{"formula": "AgBaSeF", "sg": "P4/nmm, #129", "case": "neutral point defect V_{F}, F-rich conditions", "xc": "ML-r²SCAN", "defect formation energy [eV]": 6.5}
{"formula": "ZrAuZn", "sg": "P63/mmc", "xc": "ML-r²SCAN", "formation energy [eV per atom]": -0.5}
{"formula": "Ti5WSn2", "sg": "I4/mmm", "case": "(101) surface", "xc": "ML-r²SCAN", "surface energy per unit area [J/m²]": 1.9}
{"formula": "1L-ZrS₂ on a Sn (100) electrode", "xc": "ML-r2SCAN+rVV10 with HSE06 band edges", "remark": "this method failed a lab check", "Schottky barrier height for electrons [eV]": 0.3}
{"formula": "Sn₂VHf₂", "sg": "C2/c, #15", "xc": "ML-GGA-PBEsol", "bulk modulus B0 [GPa]": 123}
{"formula": "melt-quenched amorphous (SnO₂)₀.₃₇₆(ZnO)₀.₂₆₅(WO₃)₀.₂₅₄(Al₂O₃)₀.₁₀₅", "xc": "ML-r2SCAN+rVV10", "remark": "a learned potential made the glass", "Young's modulus E [GPa]": 94}
{"formula": "melt-quenched amorphous S₆₀Te₂₀As₂₀", "xc": "ML-r2SCAN+D3", "remark": "a learned potential made the glass", "ΔEf [eV per atom]": 0.0}
{"formula": "amorphous Ge45Y39Ga16 oxide", "xc": "ML-r²SCAN", "remark": "a learned potential made the glass", "ΔEf [eV per atom]": -2.7}
{"formula": "AlSb/In₀.₂₅Al₀.₇₅As₀.₁₂₅Sb₀.₈₇₅ heterojunction, (110) orientation, at the in-plane lattice constant of AlSb", "xc": "ML-HSE06 + spin-orbit coupling", "remark": "this method failed a lab check", "conduction band offset (In₀.₂₅Al₀.₇₅As₀.₁₂₅Sb₀.₈₇₅ relative to AlSb) [eV]": 0.0}
{"formula": "ZnO (10-10)/VP interface", "xc": "ML-r2SCAN with HSE06 band edges", "remark": "this method failed a lab check", "Schottky barrier height for electrons [eV]": -0.1}
{"formula": "BiScO₃/PbTiO₃ heterojunction, (001) orientation, at the in-plane lattice constant of YLuO₃", "xc": "an ML model of a dielectric-dependent hybrid + spin-orbit coupling", "remark": "this method failed a lab check", "valence band offset (BiScO₃ relative to PbTiO₃) [eV]": -0.3}
{"formula": "AlGaN₂ (010) [wurtzite (10-10)] covered by Ba₅Sb₄ (100)", "xc": "ML-r2SCAN+rVV10", "remark": "this method failed a lab check", "W_sep [J/m²]": 1.3}
{"formula": "H-terminated diamond (111)/IrSn₂ interface", "xc": "ML-r²SCAN", "interfacial energy [J/m²]": -0.1}
{"formula": "ThCrSrN₄", "sg": "P2₁/m, #11", "xc": "ML-r²SCAN", "electron band mass [m_0]": 1.9}
{"formula": "monolayer ZrS2 on TiC(100)", "xc": "ML-r2SCAN+rVV10 with HSE06 band edges", "remark": "this method failed a lab check", "Schottky barrier height for electrons [eV]": 0.3}
{"formula": "R-3m KErS2(10-14) on I-42d CaGeN2(001)", "xc": "ML-r2SCAN+rVV10 with HSE06 band edges", "remark": "4f levels left out", "valence band offset (KErS₂ relative to CaGeN₂) [eV]": -0.2}
{"formula": "Mg2VSi2Se6", "sg": "P4/mmm", "xc": "ML-r²SCAN", "bulk modulus B0 [GPa]": 51}
{"formula": "YScO₃ (001) covered by PdCoO₂ (01-15)", "xc": "ML-r2SCAN+rVV10", "remark": "this method failed a lab check", "W_sep [J/m²]": 2.1}
{"formula": "CaPrNiTaO6", "sg": "P21", "xc": "ML-HSE06, on the structure from r2SCAN+U", "ε_inf": 4.3}
{"formula": "K4IrO4", "sg": "P4/nmm", "xc": "ML-r²SCAN", "formation energy [eV per atom]": -1.4}
{"formula": "Sn₂Ag₄La₃", "sg": "C2/m, #12", "xc": "ML-r²SCAN", "shear modulus of elasticity [GPa]": 29}
{"formula": "Sn₂Ni₂SrBa", "sg": "P-6m2, #187", "xc": "ML-r²SCAN", "formation energy [eV per atom]": -0.4}
{"formula": "a-Hf₀.₇Ge₀.₃O₁.₇ on GaN", "xc": "ML-r2SCAN with hybrid band edges", "remark": "a learned potential made the glass; this method failed a lab check", "conduction band offset (Hf₀.₇Ge₀.₃O₁.₇ relative to GaN) [eV]": 1.7}
{"formula": "melt-quenched amorphous Co₃₄H₆₆ (at.%, 2.741 g/cc)", "xc": "ML-r2SCAN+rVV10", "remark": "a learned potential made the glass", "energy of formation [eV per atom]": 0.3}